Machine-learning estimates, not calculations

TmIn3(110)/hexagonal Si3N4(10-10) junction; ML-predicted r²SCAN+rVV10 (remark: this method failed a lab check: work of separation); work of separation 2.37 J/m²
Nb5B6(010)/ZrB12(100) junction; ML-predicted r²SCAN+rVV10; work of separation 4.33 J/m²
MoSi2(101)/CsAu(110) junction; ML-predicted r²SCAN+rVV10 (remark: this method failed a lab check: work of separation); work of separation 1.28 J/m²
Sn(100)/Ti5Si3(0001) junction; ML-predicted r²SCAN+rVV10; work of separation 2.33 J/m²
KTbS2(10-14)/BaPbO3(001) junction; ML-predicted r²SCAN+rVV10; work of separation 0.93 J/m²
TaAs2(20-1)/Na(110) junction; ML-predicted r²SCAN+rVV10; work of separation 1.47 J/m²
P-3m1 Ag2F(01-11) on I4/mmm WSi2(001); ML-predicted r²SCAN+rVV10; work of separation 1.92 J/m²
Sb(0001)/PrPt2(111) junction; ML-predicted r²SCAN+rVV10; work of separation 1.82 J/m²
Ag(111) on an Y-terminated aluminium diboride-structured YB2(11−21) substrate; ML-predicted r²SCAN+rVV10 (remark: this method has passed no lab check, and failed one on pairs that react); work of separation 1.65 J/m²
BaMg2Sb2(10-11)/Si2N2O(010) junction; ML-predicted r²SCAN+rVV10; work of separation 1.75 J/m²
Fm-3m Fe3Al(111) on C2/m BaBiO3(111); ML-predicted r²SCAN+rVV10 (remark: this method failed a lab check: work of separation); work of separation 2.96 J/m²
Ag3Sn(100)/CuTe(001) junction; ML-predicted r²SCAN+rVV10; work of separation 0.6 J/m²
InTe(111)/GeSe(100) junction; ML-predicted r²SCAN+rVV10 (remark: this method failed a lab check: work of separation); work of separation 0.44 J/m²
MgPd(100)/Mo5Si3(100) junction; ML-predicted r²SCAN+rVV10; work of separation 3.76 J/m²
P6/mmm NbB2(0001) on R-3 ScCl3(0001); ML-predicted r²SCAN+rVV10 (remark: this method failed a lab check: work of separation); work of separation 0.47 J/m²
LaB6(111)/ThSe(100) junction; ML-predicted r²SCAN+rVV10; work of separation 1.45 J/m²
NiSi(011)/ε-GaSe(0001) junction; ML-predicted r²SCAN+rVV10 (remark: this method failed a lab check: work of separation); work of separation 0.39 J/m²
P63mc InN(10-10) on Cmm2 V2MoO8(010); ML-predicted r²SCAN+rVV10; work of separation 1.47 J/m²
CuMnAs(001)/Mo3Te4(11-20) junction; ML-predicted r²SCAN+rVV10; work of separation 1.53 J/m²
CoPt(101)/Mg3Sb2(0001) junction; ML-predicted r²SCAN+rVV10 (remark: this method failed a lab check: work of separation); work of separation 1.91 J/m²
PtSi(101)/Mo2B(101) junction; ML-predicted r²SCAN+rVV10; work of separation 3.72 J/m²
TiGa3(112)/LuIr2(100) junction; ML-predicted r²SCAN+rVV10; work of separation 4.06 J/m²
Cmcm HfTe5(010) on R-3m RbHoS2(0001); ML-predicted r²SCAN+rVV10 (remark: this method failed a lab check: work of separation); work of separation 0.33 J/m²
SrHg(110)/BaMoO3(111) junction; ML-predicted r²SCAN+rVV10; work of separation 1.56 J/m²
Fm-3m Pd(111) on P63/mmc Sr(10-10); ML-predicted r²SCAN+rVV10; work of separation 3.06 J/m²
Pm-3m VIr3(111) on R-3m PtCoO2(0001); ML-predicted r²SCAN+rVV10; work of separation 6.39 J/m²
C2/m Sr2Ru3O10(10-1) on Pm-3m BaMoO3(100); ML-predicted r²SCAN+rVV10; work of separation 3.02 J/m²
Sb(0001) on an antifluorite-structured Na2O(110) substrate; ML-predicted r²SCAN+rVV10 (remark: this method failed a lab check: a work of adhesion's change between two substrates); work of separation 0.47 J/m²
Ni(001) on a scheelite-structured CaMoO4(112) substrate; ML-predicted r²SCAN+rVV10 (remark: this method failed a lab check: a work of adhesion's change between two substrates); work of separation 1.18 J/m²
CoF2(100)/Ca4P2O(001) junction; ML-predicted r²SCAN+rVV10; work of separation 1.54 J/m²
R-3 La4Ti3O12(0001) on Fm-3m Ar(111); ML-predicted r²SCAN+rVV10; work of separation 0.17 J/m²
Mg(0001) on a rock salt-structured CaO(110) substrate; ML-predicted r²SCAN+rVV10 (remark: this method failed a lab check: a work of adhesion's change between two substrates); work of separation 1.32 J/m²